Machine-learning estimates, not calculations

ML-estimated r2SCAN+rVV10 run on fluorite ThO₂(110)/cubic CoAl₂O₄(110) interface finished: ideal work of separation = 1.76 J/m^2
ML-estimated r2SCAN+rVV10 run on rutile RuO₂(110)/orthorhombic SrH₂(001) interface (remark: this method failed a lab check: work of separation) finished: ideal work of separation = 2.02 J/m^2